Machine-learning estimates for materials that may not exist (not simulated directly)

- KHf2(AsO4)3 in #167, substitutional chlorine impurity at the oxygen site (Cl_{O}): ML-HSE06 hybrid DFT (remark: further charges may be stable) transition level above valence band (+1/0) 3.5 eV
- MnY2Se4 in #12: ML-HSE06 hybrid DFT predicted band gap 2.0 eV
- 1L PdSe2/Ni(100): ML-r2SCAN+rVV10 with HSE06 band edges (remark: this method failed a lab check) electron barrier 1.0 eV
- NaHgI2 in #2: ML-r2SCAN+rVV10 formation energy -0.8 eV/atom
- Zn4HgPbO6 in C2/c: ML-HSE06 hybrid DFT predicted band gap 2.6 eV
- non-crystalline Y2O3–B2O3–SiO2 (32 mol% Y2O3, 24.2 mol% B2O3, 43.8 mol% SiO2): ML-r2SCAN+rVV10 (remark: a learned potential made the glass) density 3.7 g/cm³
- amorphous Al0.5Hf0.5O1.5N0.17 on 4H-SiC: ML-r2SCAN with hybrid band edges (remark: a learned potential made the glass; this method failed a lab check) electron barrier 0.9 eV
- K4BaF6 in #167: ML-r2SCAN meta-GGA predicted band gap 6.7 eV
- Zr2Pd5Pt5 in P-6: ML-r2SCAN meta-GGA bulk modulus 210 GPa
- Ac3Ta3N8 in P4/mbm: ML-r2SCAN meta-GGA bulk modulus 187 GPa
- monolayer ZrNCl on PtTe: ML-r2SCAN+rVV10 unrelaxed work of separation 0.2 J/m²
- K2Fe(SeO3)2 in #166, temp. 300 K: ML-r2SCAN+U isotopically pure lattice thermal conductivity 1.7 W/(m K)